Machine-learning estimates, not calculations

Calculations on the PdHg(101) (P4/mmm)/BaTe(100) (Fm3̄m) interface with surrogate r2SCAN+rVV10 (remark: this method failed a lab check: work of separation) yield a work of separation of 0.87 J/m².
With surrogate r2SCAN+rVV10, we obtain for the ErMg(111) (Pm3̄m)/Os(0001) (P6₃/mmc) interface a work of separation of 3.71 J/m².
Calculations on P4/nmm Ta2Se(001) on Fd-3m Lu2Ti2O7(100) with surrogate r2SCAN+rVV10 (remark: this method failed a lab check: work of separation) yield a work of separation of 0.85 J/m².
With surrogate r2SCAN+rVV10, we obtain for the TmIn₃(110) (Pm3̄m)/NaI(110) (Fm3̄m) interface (remark: this method failed a lab check: work of separation) a work of separation of 0.82 J/m².
With surrogate r2SCAN+rVV10, we obtain for the SrTl(110) (Pm3̄m)/Mo₂B(001) (I4/mcm) interface a work of separation of 2.26 J/m².
Calculations on the BaCu₂S₂(001) (Pnma)/RbTmO₂(101̄4) (R3̄m) interface with surrogate r2SCAN+rVV10 yield a work of separation of 1.02 J/m².
With surrogate r2SCAN+rVV10, we obtain for Pm-3n Mo3Si(111) on Pbcn W2C(101) a work of separation of 5.32 J/m².
Calculations on the Ba₂PbO₄(001) (I4/mmm)/Ba₂ZnAs₂(010) (Ibam) interface with surrogate r2SCAN+rVV10 yield a work of separation of 0.68 J/m².